However they are worded, all statements below give machine-learned estimates of the named method's results, not calculations or measurements. Some random noise has been added.

Note that the ML-predicted r²SCAN+rVV10 work of separation (relaxed separated slabs minus the joined interface, per unit area, with the impurity on its preferred side) for the Pt(001)/delafossite-type PtCoO2(11-20) interface with Ti at a coverage of 0.82 ML (remark: this method has passed no lab check, and failed one on pairs that react) is about 4.6 J m-2.
Question: For Cr(110)/HfO2(101) (tetragonal zirconia type) with 7.1 atoms/nm² of S between film and substrate (remark: this method failed a lab check: a work of adhesion's change between two substrates), what is the relaxed work of separation (impurity left on the energetically preferred surface) in ML-predicted r²SCAN+rVV10? Answer: about 0.6 J m-2.
Estimated relaxed work of separation for the Cr(110)/MnP-type NiGe(210) boundary decorated with 12.0 Cl atoms per square nanometre (remark: this method has passed no lab check, and failed one on pairs that react) (ML-predicted r²SCAN+rVV10): 0.57 J m-2.
We consider the Pt(111)/rock salt-type MgO(110) junction incorporating 1/3 ML of N (remark: not checked against measurements), for which the ML-predicted r²SCAN work of separation (relaxed separated slabs minus the joined interface, per unit area, with the impurity on its preferred side) is 1.0 J m-2.
Property: relaxed separation work; system: an overlayer of Mo(110) on rock salt-type NbC(001) with 7.0e14 atoms/cm² of N at the buried interface (remark: this method has passed no lab check, and failed one on pairs that react); ML-predicted r²SCAN+rVV10 value: 2.23 J m-2.
Density functional theory with ML-predicted r²SCAN+rVV10 puts the interfacial work of separation for an interface holding 12.3 S atoms per square nanometre between Ta(110) and Al2O3(100) (β-gallia type) (remark: this method failed a lab check: a work of adhesion's change between two substrates) at 0.6 J m-2.
Checked the ML-predicted r²SCAN work of adhesion (energy per area to part the interface into relaxed surfaces, leaving the impurity where the energy is lower) for the Sn(100)-on-CuAl2-type Ni2B(101) interface carrying 7.5 atoms of N per square nanometre (remark: not checked against measurements) and got about 0.84 J m-2.
With exchange and correlation described by ML-predicted r²SCAN, the film-substrate work of separation (including relaxation, with the impurity remaining on the surface where it is more stable) for the Cu(001)/rock salt-type VN(110) stack with 2.8 atoms of Mg per square nanometre between the layers (remark: not checked against measurements) is 2.1 J m-2.
If you need the work of adhesion (energy per area to part the interface into relaxed surfaces, leaving the impurity where the energy is lower) for the interface between Fe(110) and ZrO2(001) (baddeleyite type) containing 5.6e14 atoms/cm² of Cl (remark: not checked against measurements), ML-predicted r²SCAN gives 0.0 J m-2.
For the CuZn(110)/HfO2(111) (baddeleyite type) interface after the addition of 1.0e15 Cl atoms per square centimetre (remark: not checked against measurements), the ML-predicted r²SCAN relaxed film-substrate work of separation is 0.2 J m-2.
The film-substrate work of separation (including relaxation, with the impurity remaining on the surface where it is more stable) that ML-predicted r²SCAN assigns to Mo(110) deposited over 7.3 atoms/nm² of S on SiO2(0001) (quartz type) (remark: not checked against measurements) is 0.1 J m-2.
